melt-quenched amorphous zirconium magnesium oxide (Mg/(Zr+Mg) = 0.46) | ML-r²SCAN+rVV10 (remark: a learned potential made the glass) | Young's modulus: 135 GPa
melt-quenched amorphous aluminum scandium silicon oxide (Sc/(Al+Sc+Si) = 0.24, Si/(Al+Sc+Si) = 0.14) | ML-r²SCAN+rVV10 (remark: a learned potential made the glass) | Young's modulus: 131 GPa
a-Ni–Y–B (45 at.% Ni, 40 at.% Y and 15 at.% B) | ML-r²SCAN (remark: a learned potential made the glass; the modulus is about 15% above a fully relaxed glass's) | Young's modulus: 63 GPa
amorphous Te39In32Zn16Zr13 oxide | ML-r²SCAN+rVV10 (remark: a learned potential made the glass) | Young's modulus: 71 GPa
melt-quenched amorphous potassium silicon oxide (Si/(K+Si) = 0.46) | ML-r²SCAN+rVV10 (remark: a learned potential made the glass) | Young's modulus: 33.6 GPa
melt-quenched amorphous aluminum hafnium indium phosphorus oxide (Hf/(Al+Hf+In+P) = 0.27, In/(Al+Hf+In+P) = 0.2, P/(Al+Hf+In+P) = 0.07) | ML-r²SCAN+rVV10 (remark: a learned potential made the glass) | Young's modulus: 130 GPa
melt-quenched amorphous gallium zinc germanium oxide (Zn/(Ga+Zn+Ge) = 0.37, Ge/(Ga+Zn+Ge) = 0.11) | ML-r²SCAN+rVV10 (remark: a learned potential made the glass) | Young's modulus: 97 GPa
melt-quenched amorphous C:H (51 at.% H, 2.627 g/cm3) | ML-r²SCAN+rVV10 (remark: a learned potential made the glass) | Young's modulus: 465 GPa
melt-quenched amorphous AlSiHfON (25.9 at.% Al, 11 at.% Si, 5.5 at.% Hf, 28.8 at.% O and 28.8 at.% N) | ML-r²SCAN+rVV10 (remark: a learned potential made the glass) | Young's modulus: 183 GPa
amorphous Y45K30Fe25 oxide | ML-r²SCAN+rVV10 (remark: a learned potential made the glass) | Young's modulus: 64 GPa
melt-quenched amorphous Zr–Se (13 at.% Zr and 87 at.% Se) | ML-r²SCAN+rVV10 (remark: a learned potential made the glass) | Young's modulus: 16.3 GPa
melt-quenched amorphous Sn–Ge–Te–Se (11 at.% Sn, 10 at.% Ge, 7 at.% Te and 72 at.% Se) | ML-r²SCAN+rVV10 (remark: a learned potential made the glass) | Young's modulus: 15.4 GPa
a-Fe–Mo–P–C (72 at.% Fe, 13 at.% Mo, 8 at.% P and 7 at.% C) | ML-r²SCAN (remark: a learned potential made the glass; the modulus is about 15% above a fully relaxed glass's) | Young's modulus: 152 GPa
melt-quenched amorphous In–As–Te–Se (10 at.% In, 11 at.% As, 68 at.% Te and 11 at.% Se) | ML-r²SCAN+rVV10 (remark: a learned potential made the glass) | Young's modulus: 20.6 GPa
melt-quenched amorphous YHfON (33.2 at.% Y, 7.8 at.% Hf, 46 at.% O and 13 at.% N) | ML-r²SCAN+rVV10 (remark: a learned potential made the glass) | Young's modulus: 114 GPa
melt-quenched amorphous Ag–Te–Se (8 at.% Ag, 83 at.% Te and 9 at.% Se) | ML-r²SCAN+rVV10 (remark: a learned potential made the glass) | Young's modulus: 22.8 GPa
amorphous Ta56Co44 at 2.770 g/cm³ | ML-r²SCAN+rVV10 (remark: a learned potential made the glass) | Young's modulus: 212 GPa
melt-quenched amorphous indium magnesium aluminum oxide (Mg/(In+Mg+Al) = 0.29, Al/(In+Mg+Al) = 0.12) | ML-r²SCAN+rVV10 (remark: a learned potential made the glass) | Young's modulus: 116 GPa
amorphous C59H31N4Zr6 at 2.591 g/cm³ | ML-r²SCAN+rVV10 (remark: a learned potential made the glass) | Young's modulus: 347 GPa
amorphous Mo95Sr5 oxide | ML-r²SCAN+rVV10 (remark: a learned potential made the glass) | Young's modulus: 40.6 GPa
melt-quenched amorphous Si0.539C0.461:H (11 at.% H, 2.535 g/cm3) | ML-r²SCAN+rVV10 (remark: a learned potential made the glass) | Young's modulus: 215 GPa
melt-quenched amorphous Si0.806N0.194:H (28 at.% H, 1.806 g/cm3) | ML-r²SCAN+rVV10 (remark: a learned potential made the glass) | Young's modulus: 57 GPa
amorphous Ge42P11Se47 | ML-r²SCAN+rVV10 (remark: a learned potential made the glass) | Young's modulus: 29.6 GPa
amorphous Si74Cu14P12 oxide | ML-r²SCAN+rVV10 (remark: a learned potential made the glass) | Young's modulus: 61 GPa